ML estimates for real and hypothetical materials:

## L21 Ni2TiIn (100) surface
ML-r²SCAN results
surface energy per unit area: 2.17 J m⁻²

## Ag2HfF6 (P-62m), Al on Hf's site
ML-r²SCAN with HSE06 band edges results
remark: further charges may be stable
ε(0/+1) − E_v: 0.97 eV